Q: What does ML-HSE06 give for CdHgSe2 (P2_1/m)?
A: The predicted band-gap energy is 0.81 eV.

Q: What does ML-r2SCAN give for KNaOs2O8 (P-3m1)?
A: The formation energy is -1.35 eV per atom.

Task: estimate the ML-r2SCAN result for Ca11Zn2In5Ni3Ag4 (P2_1/m).
Answer: shear modulus G 19.7 GPa

Task: estimate the ML-r2SCAN+rVV10 with HSE06 band edges result for the trigonal SnS2(0001)/polar orthorhombic ZrO2(100) heterojunction.
Answer: valence band offset Ev(SnS2) − Ev(ZrO2) 0.86 eV

Q: What does ML-r2SCAN give for Ba2Sr25Y2Te8O42 (R3m)?
A: The predicted band-gap energy is 1.31 eV.

Q: What does ML-r2SCAN give for YAsP4 (P2_1/m) (remark: without LO-TO splitting)?
A: The highest optical phonon frequency at Γ is 485 cm-1.

Task: estimate the ML-HSE06 + spin-orbit coupling result for the interface of GaAs with AlAs1−xPx (x = 0.125), pseudomorphic on In0.625Al0.375As(001) (remark: this method failed a lab check).
Answer: valence band offset Ev(GaAs) − Ev(AlAs0.875P0.125) 0.59 eV

Task: estimate the ML-HSE06 + spin-orbit coupling result for the interface of Si1−xGex (x = 0.25) with Si1−xGex (x = 0.5625), pseudomorphic on Si0.1875Ge0.8125(001) (remark: this method failed a lab check).
Answer: valence band offset Ev(Si0.75Ge0.25) − Ev(Si0.4375Ge0.5625) -0.15 eV

Task: estimate the ML-HSE06 + spin-orbit coupling result for the interface of Al0.75Ga0.25As0.1875P0.8125 with GaAs1−xPx (x = 0.1875), pseudomorphic on GaP(001) (remark: this method failed a lab check).
Answer: valence band offset Ev(Al0.75Ga0.25As0.1875P0.8125) − Ev(GaAs0.8125P0.1875) -0.88 eV

Task: estimate the ML-r2SCAN result for Ba2NiZnN (P4/mmm).
Answer: shear modulus G 25.4 GPa

Q: What does ML-r2SCAN with HSE06's shift give for a-Ge0.15Te0.59Se0.26 (remark: a learned potential made the glass; this method failed a lab check)?
A: The predicted Tauc band gap is 0.78 eV.

Task: estimate the ML-r2SCAN+rVV10 with HSE06 band edges result for the HfSiS–monolayer TiS3 interface (remark: this method failed a lab check).
Answer: n-type SBH 0.30 eV